Surrogate-model predictions for real and hypothetical materials (not simulated directly).

Lu1 O6 Y3 (C2), N substitutional on O (N_O) by ML-HSE06 (remark: further charges may be stable) -> (0/-1) CTL above the VBM 2.4 eV
As1 In3 P2 (Cc), O substitutional on P (O_P) by ML-HSE06 (remark: further charges may be stable) -> (0/-1) CTL above the VBM 1.1 eV
Ag2CuPSe4 (I-4), Se vacancy by ML-HSE06 (remark: further charges may be stable) -> (0/-1) CTL above the VBM 1.1 eV
Al1 O3 Sc1 (Pnma), I substitutional on O (I_O) by ML-HSE06 (remark: further charges may be stable) -> (0/-1) CTL above the VBM 5.8 eV
Ba1 Ca2 Sr3 Te6 (C2/m), vacancy on the Ba sublattice (V_Ba) by ML-HSE06 (remark: further charges may be stable) -> (0/-1) CTL above the VBM 0.4 eV
B1 Bi3 O9 Te1 (P63), Pb substitutional on Bi (Pb_Bi) by ML-r2SCAN with HSE06 band edges (remark: further charges may be stable) -> (0/-1) CTL above the VBM 1.1 eV
Ba1 Ge1 O6 Te1 (P-6c2), N substitutional on Ge (N_Ge) by ML-r2SCAN with HSE06 band edges (remark: further charges may be stable) -> (0/-1) CTL above the VBM 3.2 eV
Mg1 Se1 Te1 Zn1 (R3m), Cr substitutional on Mg (Cr_Mg) by ML-r2SCAN+rVV10 with HSE06 band edges (remark: further charges may be stable) -> (0/-1) CTL above the VBM 1.6 eV
P4 Si3 (P-43m), C substitutional on P (C_P) by ML-HSE06 (remark: further charges may be stable) -> (0/-1) CTL above the VBM 0.4 eV
K2Y3BiS9 (Pm), Fe on Y's site by ML-HSE06 (remark: further charges may be stable) -> (0/-1) CTL above the VBM 0.7 eV
AgZn2GaS4 (I-42m), N on S's site by ML-r2SCAN with HSE06 band edges (remark: further charges may be stable) -> (0/-1) CTL above the VBM 0.6 eV
Be1 Se4 Zn3 (I-42m), Si substitutional on Zn (Si_Zn) by ML-HSE06 (remark: further charges may be stable) -> (0/-1) CTL above the VBM 2.8 eV
Ba1 Ca1 Te4 (P4/nbm), Se substitutional on Te (Se_Te) by ML-r2SCAN+rVV10 with HSE06 band edges (remark: further charges may be stable) -> (0/-1) CTL above the VBM 0.8 eV
As5 B3 In2 Te1 (C2/c), As self-interstitial (As_i) by ML-r2SCAN with HSE06 band edges (remark: further charges may be stable) -> (0/-1) CTL above the VBM 0.4 eV
La2 Li12 Mg2 O12 Zn1 (C2/c), vacancy on the O sublattice (V_O) by ML-r2SCAN with HSE06 band edges (remark: further charges may be stable) -> (0/-1) CTL above the VBM 5.0 eV
K2 Li1 P1 (Cmcm), C substitutional on P (C_P) by ML-HSE06 (remark: further charges may be stable) -> (0/-1) CTL above the VBM 1.7 eV
Pd3 Se8 Ta2 (Pbam), H interstitial (H_i) by ML-DD-RSH-CAM (remark: further charges may be stable) -> (0/-1) CTL above the VBM 1.1 eV
Ga1 In1 O4 Zn1 (Cmcm), Li substitutional on Zn (Li_Zn) by ML-DD-RSH-CAM (remark: further charges may be stable) -> (0/-1) CTL above the VBM 2.1 eV
O12 Sm6 W1 (R-3), C substitutional on O (C_O) by ML-r2SCAN with HSE06 band edges (remark: further charges may be stable; 4f levels left out) -> (0/-1) CTL above the VBM 2.8 eV
Ga1 O3 Y1 (Pnma), Mg substitutional on Ga (Mg_Ga) by ML-HSE06 (remark: further charges may be stable) -> (0/-1) CTL above the VBM 0.5 eV
Zn2WO4 (C2/c), C on O's site by ML-r2SCAN with HSE06 band edges (remark: further charges may be stable) -> (0/-1) CTL above the VBM 0.4 eV
inverse spinel MgGa2O4 (P4122), Li substitutional on Mg (Li_Mg) by ML-HSE06 (remark: further charges may be stable) -> (0/-1) CTL above the VBM 1.0 eV
Mg3 P4 Y2 (P2/m), P self-interstitial (P_i) by ML-HSE06 (remark: further charges may be stable) -> (0/-1) CTL above the VBM 0.7 eV
ScSbTe3 (Pnma), Sn on Sb's site by ML-DD-RSH-CAM (remark: further charges may be stable) -> (0/-1) CTL above the VBM 0.0 eV
cubic ZnO2, Cl substitutional on O (Cl_O) by ML-r2SCAN with HSE06 band edges (remark: further charges may be stable) -> (0/-1) CTL above the VBM 1.6 eV
Ge1 O16 Sn7 (Immm), N substitutional on O (N_O) by ML-r2SCAN with HSE06 band edges (remark: further charges may be stable) -> (0/-1) CTL above the VBM 2.4 eV
Pr3 Rh1 Te4 (I-42d), vacancy on the Rh sublattice (V_Rh) by ML-HSE06 (remark: further charges may be stable; 4f levels left out) -> (0/-1) CTL above the VBM 0.3 eV
FeTe2 (Pnnm), Sn on Te's site by ML-r2SCAN with HSE06 band edges (remark: further charges may be stable) -> (0/-1) CTL above the VBM 0.3 eV
C1 Si1 (R3m), B substitutional on Si (B_Si) by ML-r2SCAN with HSE06 band edges (remark: further charges may be stable) -> (0/-1) CTL above the VBM 0.4 eV
Ga6 O14 Sr5 (P21/c), Ir substitutional on Sr (Ir_Sr) by ML-r2SCAN with HSE06 band edges (remark: further charges may be stable) -> (0/-1) CTL above the VBM 3.3 eV
Na10 S16 Sn1 W3 (I-4), S self-interstitial (S_i) by ML-r2SCAN+rVV10 with HSE06 band edges (remark: further charges may be stable) -> (0/-1) CTL above the VBM 2.3 eV
Al2 O4 Sr1 (Fd-3m), vacancy on the O sublattice (V_O) by ML-DD-RSH-CAM (remark: further charges may be stable) -> (0/-1) CTL above the VBM 6.5 eV